Surrogate-model predictions

## V3S (110) on top of Li (111)
ML-r2SCAN+rVV10 results
work of separation W_sep: 1.7 J m-2

## LuPd (100) on top of CaMg2N2 (10-11)
ML-r2SCAN+rVV10 results
remark: this method failed a lab check: work of separation
work of separation W_sep: 1.71 J m-2

## BaPdS2 (110) on top of MoSe2 (0001)
ML-r2SCAN+rVV10 results
work of separation W_sep: 0.36 J m-2

## P4/mmm CoPt(101) on Fm-3m NdTe(100)
ML-r2SCAN+rVV10 results
work of separation W_sep: 2.26 J m-2

## Zr2Si (001) on top of FeP2 (010)
ML-r2SCAN+rVV10 results
remark: this method failed a lab check: work of separation
work of separation W_sep: 3.51 J m-2

## P6/mmm VB2(10-11) on Pnma ZrPtGe(001)
ML-r2SCAN+rVV10 results
work of separation W_sep: 3.02 J m-2

## P63/mmc Ti(0001) on Pm-3m BaNbO3(100)
ML-r2SCAN+rVV10 results
work of separation W_sep: 3.34 J m-2

## ThIr5 (11-21) on top of ZnTiO3 (0001)
ML-r2SCAN+rVV10 results
remark: this method failed a lab check: work of separation
work of separation W_sep: 2.2 J m-2

## Im-3m Fe(110) on Pnma SrZrO3(001)
ML-r2SCAN+rVV10 results
remark: this method failed a lab check: work of separation
work of separation W_sep: 1.69 J m-2

## Ni3Se2 (10-11) on top of cubic ZnS (110)
ML-r2SCAN+rVV10 results
remark: this method failed a lab check: work of separation
work of separation W_sep: 0.43 J m-2

## SrTl (100) on top of tetragonal BaTiO3 (100)
ML-r2SCAN+rVV10 results
remark: this method failed a lab check: work of separation
work of separation W_sep: 2.81 J m-2

## Bi2Ru2O7 (111) on top of Sb2Te2Se (0001)
ML-r2SCAN+rVV10 results
remark: this method failed a lab check: work of separation
work of separation W_sep: 0.52 J m-2

## ZrH2 (101) on top of Ba4As2O (101)
ML-r2SCAN+rVV10 results
remark: this method failed a lab check: work of separation
work of separation W_sep: 0.81 J m-2

## interface between Ta (110) and CuAl2-structured Mo2B (101)
ML-r2SCAN+rVV10 results
remark: this method has passed no lab check, and failed one on pairs that react
work of separation W_sep: 5.33 J m-2

## AgBr (110) on top of AgGaTe2 (101)
ML-r2SCAN+rVV10 results
work of separation W_sep: 0.49 J m-2

## ZrW2 (111) on top of hexagonal MoTe2 (0001)
ML-r2SCAN+rVV10 results
remark: this method failed a lab check: work of separation
work of separation W_sep: 1.74 J m-2